These calculated values have been blurred a little, so none is exact

approximate HSE06 run on wurtzite GaN (space group P63mc), Mg replacing a Ga atom paired with a P atom occupying a N site (remark: Mg_Ga–P_N can rearrange into a lower defect) finished: neutral complex dissociation energy = 0.86 eV
approximate HSE06 run on zinc-blende GaAs (space group F-43m), complex of S substituting for As and the Cu-on-Ga substitution at nearest-neighbour separation finished: binding energy (positive if they attract) (Cu_Ga(-2) + S_As(+1) → Cu_Ga–S_As(-1)) = 0.64 eV